Estimates, from a fitted model

# ML-estimated static dielectric constant ε(0); ML-estimated band gap [eV]; ML-estimated energy of formation [eV per atom]; ML-estimated bulk modulus K [GPa]
Ba0.94Eu0.06Zr0.3Ti0.7O3, 174, 3.19, -3.5, 140
Sr0.95Ti0.96Cu0.04O3, 275, 3.08, -3.4, 170
Y2O2S0.95W0.05, 12.6, 4.20, -3.6, 130
BaHfF6, 8.8, 9.32, -4.1, 50
Mg2V6SiO19, 8.9, 2.70, -2.6, 70
Cd3SiCl2O4, 9.4, 4.00, -1.9, 77
NaNbGe2O7, 11.9, 4.11, -2.3, 73
SrHf0.13Ti0.87O3, 254, 3.26, -3.5, 170
Nd2Mn2Se2O3, 23.7, 1.47, -2.5, 80
Nb2GeO6, 55, 2.24, -2.5, 130
Li7Cl3O2, 9.7, 6.99, -2.1, 50
Ba4GdB3O10, 11.8, 5.44, -3.2, 80
EuTeTaO6 [Pnma, orthorhombic], 23.8, 3.15, -2.6, 100
LiCaVO4, 9.1, 3.58, -2.8, 71
Na2Ta4Mo2W2O19, 29.0, 1.44, -2.6, 170
CuSi2Sb2S10, 15.3, 1.58, -0.43, 28
BaCr2Te2Se9, 18.7, 0.83, -0.58, 29
PbMnO3, 69, 1.64, -1.6, 90
LiNbNd2O6, 26.2, 4.04, -3.3, 110
Ti0.235Te0.015Zr0.25Hf0.25Sn0.25O2, 29.0, 3.58, -3.1, 180
RbK3SnO4, 7.9, 3.54, -1.8, 36
NdTiNbO6, 34.7, 3.54, -3.3, 140
LaDyO3, 27.6, 5.45, -3.8, 140
SrBr2O2, 8.9, 3.28, -1.5, 33
Tl2W0.95C0.05N4, 18.6, 1.91, 0.16, 50
AlSiNiHO5, 7.4, 4.76, -2.5, 150
HfFeO3, 19.4, 2.22, -2.8, 170
Ba2DyNbCe0.0144La0.0036O6.04, 41.1, 3.77, -3.4, 150
Li4Tl2SiCl2O12, 8.7, 4.32, -1.3, 43
Rb0.15Cs0.85I, 6.3, 5.81, -1.8, 13
SrZr(GeO3)3, 9.9, 5.16, -2.6, 100
Sr2Ta4Cu3O15 [P-3m1, trigonal], 47.8, 2.35, -2.6, 140